| Compound | Symmetry | Theory | Elastic constant C66 [GPa] |
|---|---|---|---|
| MgMn2SiS4 | No. 31 | ML-r2SCAN | 16.1 |
| InCo13La6 | No. 140 | ML-r2SCAN | 28.2 |
| Te2PdO4 | No. 130 | ML-r2SCAN | 25.2 |
| Rh5CaGe2 | No. 71 | ML-r2SCAN | 64.3 |
| PdMnTi2 | No. 123 | ML-r2SCAN | 59.3 |
| SnTiMg2O6 | No. 14 | ML-r2SCAN | 99.3 |
| InPtRh6 | No. 12 | ML-r2SCAN | 128.6 |
| HgVZr2 | No. 123 | ML-r2SCAN | 47.2 |
| C12H14CoP4O6 | No. 2 | ML-r2SCAN+rVV10 | 9.0 |
| La2Pt4GeSb3 | P-4m2 | ML-r2SCAN | 26.2 |
| Nb2ZrC2 | No. 71 | ML-r2SCAN | 136.1 |
| ordered Mg0.5Zn0.5Zr | No. 123 | ML-r2SCAN | 43.6 |
| BaP3 | No. 44 | ML-r2SCAN | 25.8 |
| Pt3RhSr2Ge4 | No. 115 | ML-r2SCAN | 24.7 |
| LiMoSb | P4/nmm | ML-r2SCAN | 53.0 |
| Pd5V2Ti3Ba10 | No. 38 | ML-r2SCAN | 9.5 |
| CH3Cl3Po | No. 14 | ML-r2SCAN+rVV10 | 5.9 |
| Ba2YCu4O8 | P4 | ML-r2SCAN | 72.9 |
| Al7In4Si2As11 | C2/m | ML-r2SCAN+rVV10 | 30.6 |
| Y3Ti3Mn6O16 | C2/m | ML-r2SCAN | 51.2 |
| AgS2Se4 | P-1 | ML-r2SCAN+rVV10 | 8.0 |
| V2NbSb | No. 40 | ML-r2SCAN | 75.2 |
| Ru2SrGe2 | No. 70 | ML-r2SCAN | 45.1 |
| ThCu3Ga2 | Cmmm | ML-r2SCAN | 58.4 |